Estimated by a model fitted to DFT

Within ML-predicted HSE06, a complex of a K interstitial defect and a Be interstitial defect in c-Si is found to have a binding energy (positive = bound) for Be<sub>i</sub><sup>0</sup> + K<sub>i</sub><sup>+</sup> -> (Be<sub>i</sub>-K<sub>i</sub>)<sup>+</sup> of 0.44 eV.

Within estimated HSE06, a complex of a Be interstitial defect and S at the N position in wurtzite GaN is found to have a binding energy (positive = bound) for neutral pair from neutral constituents of -0.38 eV.

A complex of the O self-interstitial and Na at the Hf position in monoclinic HfO<sub>2</sub> was studied in ML-predicted HSE06, where its binding energy (positive = bound) for Na<sub>Hf</sub><sup>-</sup> + O<sub>i</sub><sup>2+</sup> -> (Na<sub>Hf</sub>-O<sub>i</sub>)<sup>+</sup> equals 1.95 eV.

P on C's site next to interstitial H in C (space group Fd-3m) was studied in ML-estimated HSE06 (remark: shallow levels aren't counted), where its charge-state transition level (+/2+) referenced to the VBM equals 0.53 eV.

A complex of a Cu interstitial defect and Be at the Al position in α-Al<sub>2</sub>O<sub>3</sub> was studied in ML-estimated HSE06 (remark: shallow levels aren't counted), where its charge-state transition level (+/2+) referenced to the VBM equals 1.18 eV.

Within ML-HSE06, a complex of a Fe interstitial defect and F at the C position in 4H-SiC (remark: shallow levels aren't counted) is found to have a charge-state transition level (+/2+) referenced to the VBM of 1.4 eV.

A complex of a K interstitial defect and S at the O position in HfZrO<sub>4</sub> (space group Pc) (alloy with ordered site occupancy) was studied in surrogate HSE06 (remark: shallow levels aren't counted), where its charge-state transition level (3−/−) referenced to the VBM equals 5.56 eV.

A complex of Si at the O position and Si at the Ga position in beta-Ga<sub>2</sub>O<sub>3</sub> (space group C2/m) was studied in estimated HSE06 (remark: shallow levels aren't counted), where its charge-state transition level (0/+) referenced to the VBM equals 3.12 eV.

A complex of F at the O position and Be at the Si position in α-quartz SiO<sub>2</sub> (space group P3<sub>2</sub>21) was studied in surrogate HSE06, where its binding energy (positive = bound) for Be<sub>Si</sub><sup>-</sup> + F<sub>O</sub><sup>+</sup> -> (Be<sub>Si</sub>-F<sub>O</sub>)<sup>0</sup> equals 2.94 eV.

A complex of a C interstitial defect and Ta at the B position in c-BN was studied in ML-estimated HSE06 (remark: shallow levels aren't counted), where its charge-state transition level (−/0) referenced to the VBM equals 4.54 eV.

Within ML-HSE06, a complex of a Ni interstitial defect and S at the O position in wurtzite ZnO (remark: shallow levels aren't counted) is found to have a charge-state transition level (+/2+) under the CBM of 1.55 eV.

A complex of an O vacancy and Cl at the O position in alpha-quartz GeO<sub>2</sub> was studied in ML-predicted HSE06 (remark: shallow levels aren't counted), where its charge-state transition level (0/+) referenced to the VBM equals 4.94 eV.